Estimated by a model fitted to DFT

{"formula": "Al3Sc(111) bonded to OsO2(101) (rutile type)", "xc": "ML-r²SCAN+rVV10", "remark": "this method has passed no lab check, and failed one on pairs that react", "work of separation [J/m2]": 3.56}
{"formula": "P6/mmm LaGa2(10-12)/Fm-3m Cu(111) junction", "xc": "ML-r²SCAN+rVV10", "work of separation [J/m2]": 2.25}
{"formula": "P6_3/mmc Hf3Al3C5(0001)/Pnma CaZrO3(010) junction", "xc": "ML-r²SCAN+rVV10", "remark": "this method failed a lab check: work of separation", "work of separation [J/m2]": 1.96}
{"formula": "R-3m NaHF2(11-20)/Pbcm TlF(100) junction", "xc": "ML-r²SCAN+rVV10", "work of separation [J/m2]": 0.26}
{"formula": "P4_2/mnm IrO2(100)/P2_12_12_1 BaSiO3(001) junction", "xc": "ML-r²SCAN+rVV10", "remark": "this method failed a lab check: work of separation", "work of separation [J/m2]": 1.33}
{"formula": "Fm-3m Ca(111) on Amm2 La4O4Se3(100)", "xc": "ML-r²SCAN+rVV10", "remark": "this method failed a lab check: work of separation", "work of separation [J/m2]": 1.44}
{"formula": "In(101) bonded to Nb2O5(111) (B-type pentoxide type)", "xc": "ML-r²SCAN+rVV10", "remark": "this method failed a lab check: a work of adhesion's change between two substrates", "work of separation [J/m2]": 0.53}
{"formula": "P6_3/mmc Sr(10-10)/R-3m Sr3P2O8(01-12) junction", "xc": "ML-r²SCAN+rVV10", "remark": "this method failed a lab check: work of separation", "work of separation [J/m2]": 0.87}
{"formula": "C2/m Ga2O3(100)/Pm-3m SrZrO3(110) junction", "xc": "ML-r²SCAN+rVV10", "work of separation [J/m2]": 1.24}
{"formula": "P6_3/mmc TiSe(10-10)/Fm-3m PbSe(100) junction", "xc": "ML-r²SCAN+rVV10", "remark": "this method failed a lab check: work of separation", "work of separation [J/m2]": 0.44}
{"formula": "P6_3/mmc Ru(10-11)/R3c LiNbO3(11-20) junction", "xc": "ML-r²SCAN+rVV10", "remark": "this method failed a lab check: work of separation", "work of separation [J/m2]": 1.79}
{"formula": "Pm-3m SmRh(111)/Pm-3m BaMoO3(111) junction", "xc": "ML-r²SCAN+rVV10", "work of separation [J/m2]": 3.25}
{"formula": "P4_2/mnm MoO2(001)/P2/c InNbO4(11-1) junction", "xc": "ML-r²SCAN+rVV10", "remark": "this method failed a lab check: work of separation", "work of separation [J/m2]": 1.68}
{"formula": "P6/mmm TaB2(0001) on P63/mmc PtSb(10-10)", "xc": "ML-r²SCAN+rVV10", "work of separation [J/m2]": 3.26}
{"formula": "Os(0001) bonded to ZrN(110) (rock salt type)", "xc": "ML-r²SCAN+rVV10", "remark": "this method has passed no lab check, and failed one on pairs that react", "work of separation [J/m2]": 3.81}
{"formula": "I4/mcm CoSn2(100) on Pmmn Cu3Sn(001)", "xc": "ML-r²SCAN+rVV10", "work of separation [J/m2]": 1.45}